| Crystal | Space group | System | Theory | Remark | Result |
|---|---|---|---|---|---|
| monolayer MoS2 on TiS2 | - | - | ML-r²SCAN+rVV10 | - | energy per unit area to separate the interface into unrelaxed slabs 0.28 J/m² |
| In₉FeNi₃P₃S₁₀ | P6̄, no. 174 | - | ML-r2SCAN meta-GGA | - | intraband plasma frequency 0.83 eV |
| HfGe₃O₈ | P3̄m1, no. 164 | - | ML-r2SCAN meta-GGA | - | mh* 2.54 m0 |
| P4O5 | P42/nmc | neutral O vacancy, O-rich | ML-r2SCAN meta-GGA | - | formation energy 3.62 eV |
| β-Ga₀.₇₅Al₁.₂₅O₃/β-Ga₂O₃ heterojunction, pseudomorphic on β-Al₀.₅In₀.₅GaO₃(010) | - | - | an ML model of a dielectric-dependent hybrid with spin–orbit coupling | this method failed a lab check | CBO (β-Ga₂O₃ relative to β-Al₁.₂₅Ga₀.₇₅O₃) -1.20 eV |
| SrTe2O4F2·H2O | C2/c | - | ML-r2SCAN meta-GGA | - | ion-clamped dielectric constant (r²SCAN) 3.15 |
| GdScO₃(100) covered by Ta₅Si₃(110) | - | - | ML-r²SCAN+rVV10 | this method failed a lab check | separation work 2.36 J/m² |
| Mg3MoO2N2 | P63/mmc | N vacancy, in the growth that favours it most | ML-r²SCAN with HSE06 band edges | further charges may be stable | formation energy for EF in the middle of the band gap 1.91 eV |
| Zr3Cd on amorphous Al2O3 | - | - | ML-r2SCAN meta-GGA | a learned potential made the glass; this method failed a lab check | WF_eff 3.69 eV |
| a-(SiO₂)₀.₇₅(Ta₂O₅)₀.₁₃₁(La₂O₃)₀.₁₁₉ | - | - | ML-r2SCAN meta-GGA | a learned potential made the glass | energy of formation per atom -3.08 eV atom⁻¹ |
| Fe₄Al₂O₉ | P3̄c1, no. 165 | at 300 kelvin | ML-r2SCAN meta-GGA | - | isotopically pure κph 10.9 W/mK |
| Cs2Li2ThO4 | C2/m | - | ML-r2SCAN meta-GGA | - | mh* 4.9 m0 |